Machine-learning estimates, not calculations

Within estimated r²SCAN+rVV10, Cr(110) on Mo-ended Mo2B(001) (CuAl2 structure) (remark: this method has passed no lab check, and failed one on pairs that react) is found to have a work of separation of 4.99 J/m².
Within estimated r²SCAN+rVV10, a Ti2GaC(0001) (P63/mmc)/Co2Al9(101) (P21/c) junction is found to have a work of separation of 4.14 J/m².
a Fe(100) (Im-3m)/Pt(111) (Fm-3m) junction was studied in estimated r²SCAN+rVV10, where its work of separation equals 5.01 J/m².
P-3m1 MgBr2(0001) on Fm-3m Rb2Se(110) was studied in estimated r²SCAN+rVV10, where its work of separation equals 0.2 J/m².
Within estimated r²SCAN+rVV10, a Co2B(110) (I4/mcm)/Y2C(0001) (R-3m) junction is found to have a work of separation of 3.56 J/m².
Within estimated r²SCAN+rVV10, CoAl(110) on Si-ended W5Si3(110) (W5Si3 structure) (remark: this method has passed no lab check, and failed one on pairs that react) is found to have a work of separation of 3.51 J/m².
Within estimated r²SCAN+rVV10, Pm-3m BaMoO3(100) on P42/nmc ZrO2(100) (remark: this method failed a lab check: work of separation) is found to have a work of separation of 1.79 J/m².
Within estimated r²SCAN+rVV10, a Ba2Nb5O9(001) (P4/mmm)/TaN(10-10) (P-62m) junction is found to have a work of separation of 2.57 J/m².
a Mo3B2(100) (P4/mbm)/InP(110) (F-43m) junction was studied in estimated r²SCAN+rVV10 (remark: this method failed a lab check: work of separation), where its work of separation equals 2.66 J/m².
a LaTaO4(100) (P21/c)/La2TiO5(001) (Pnma) junction was studied in estimated r²SCAN+rVV10, where its work of separation equals 1.94 J/m².